Estimated by a model fitted to DFT

When Pnma Sr3SiO(100) on Fm-3m KH(110) is calculated with estimated r²SCAN+rVV10, the work of separation is 0.55 J/m².
We ran estimated r²SCAN+rVV10 on R-3m Ti8C5(01-15) on Cmcm CaTi2O4(010) and found that its work of separation is 3.37 J/m².
When Al<sub>3</sub>Sc (111) bonded to K-terminated KMgF<sub>3</sub> (001) is calculated with estimated r²SCAN+rVV10 (remark: this method failed a lab check: a work of adhesion's change between two substrates), the work of separation is 0.32 J/m².
When orthorhombic CoB (110) on fcc Al (100) is calculated with estimated r²SCAN+rVV10, the work of separation is 3.61 J/m².
When Fm-3m Th(100) on Fm-3m Au(111) is calculated with estimated r²SCAN+rVV10, the work of separation is 3.17 J/m².
When Ce (001) bonded to CaTiO<sub>3</sub> (100) is calculated with estimated r²SCAN+rVV10 (remark: this method failed a lab check: a work of adhesion's change between two substrates), the work of separation is 2.03 J/m².
When zircon-type ZrSiO<sub>4</sub> (110) on cubic CdSe (100) is calculated with estimated r²SCAN+rVV10, the work of separation is 0.41 J/m².
When Pnma NiSi(001) on Fm-3m Cu(111) is calculated with estimated r²SCAN+rVV10, the work of separation is 3.1 J/m².